ML estimates for materials that may not exist (not calculations).

| Crystal | Symmetry | Method | Bulk elastic modulus [GPa] |
|---|---|---|---|
| HSbO3 | Pnna, #52 | ML-DFT (r2SCAN) | 82 |